crystal; symmetry; theory; high-frequency dielectric constant
CrAl₂MnO₈; R3m, rhombohedral; ML-HSE06 hybrid DFT; 5.33